{"compound": "RaSc2Te4 (130)", "space_group": "Cmcm, #63", "method": "ML-DFT (r2SCAN)", "surface energy [J/m2]": 0.3}
{"compound": "PtSn3 (100)", "space_group": "P-4m2, #115", "method": "ML-DFT (r2SCAN)", "surface energy [J/m2]": 0.6}
{"compound": "Mg4BiTe5Ru6 (100)", "space_group": "Fmm2, #42", "method": "ML-r2SCAN+rVV10", "surface energy [J/m2]": 1.0}
{"compound": "Sc3GaN4 (221)", "space_group": "Pm-3m, #221", "method": "ML-r2SCAN+rVV10", "surface energy [J/m2]": 1.8}